Surrogate-model predictions

hexagonal scandium diboride (10-11)/L12 trinickel silicide (100) interface
functional: surrogate r²SCAN+rVV10
W_sep: 4.49 J/m2

orthorhombic iron diphosphide (101)/tetragonal krypton difluoride (101) interface
functional: surrogate r²SCAN+rVV10
W_sep: 3.53 J/m2

cubic Nb3Al2C(110)/cubic Pd3Sn(110) interface
functional: surrogate r²SCAN+rVV10
W_sep: 4.33 J/m2

film of molybdenum(110) on palladium monosilicide (011)
functional: surrogate r²SCAN+rVV10
remark: this method has passed no lab check, and failed one on pairs that react
W_sep: 3.78 J/m2

I4/mcm Cr5B3(001) on Cmc21 Bi2SiO5(100)
functional: surrogate r²SCAN+rVV10
remark: this method failed a lab check: work of separation
W_sep: 4.04 J/m2

orthorhombic antimony selenide (100)/orthorhombic strontium hafnate (001) interface
functional: surrogate r²SCAN+rVV10
W_sep: 0.57 J/m2

CsCl-type HoHg(100)/cubic silicon(110) interface
functional: surrogate r²SCAN+rVV10
remark: this method failed a lab check: work of separation
W_sep: 3.21 J/m2

cubic TbHg(100)/bcc tantalum(110) interface
functional: surrogate r²SCAN+rVV10
W_sep: 3.12 J/m2

cubic Ta3Al2C(110)/cubic iron(II,III) oxide (110) interface
functional: surrogate r²SCAN+rVV10
W_sep: 3.28 J/m2

Fm-3m PtIn2(110) on P-62m Pd2Ge(10-10)
functional: surrogate r²SCAN+rVV10
W_sep: 2.31 J/m2

tetragonal Ga2AsP(112) [zincblende (110)]/cubic zinc selenide (110) interface
functional: surrogate r²SCAN+rVV10
W_sep: 1.44 J/m2

cubic ScPt3(111)/tetragonal tin dioxide (101) interface
functional: surrogate r²SCAN+rVV10
remark: this method failed a lab check: work of separation
W_sep: 2.78 J/m2

orthorhombic Hf3AlN(010)/bcc tungsten(100) interface
functional: surrogate r²SCAN+rVV10
W_sep: 5.12 J/m2

film of aluminum(111) on K-terminated potassium magnesium fluoride (001)
functional: surrogate r²SCAN+rVV10
remark: this method failed a lab check: a work of adhesion's change between two substrates
W_sep: 0.31 J/m2

hexagonal Zr5Si3(10-10)/rhombohedral bismuth(01-12) interface
functional: surrogate r²SCAN+rVV10
W_sep: 2.38 J/m2

film of beryllium(0001) on Ga-terminated Ti2GaC(0001)
functional: surrogate r²SCAN+rVV10
remark: this method has passed no lab check, and failed one on pairs that react
W_sep: 2.47 J/m2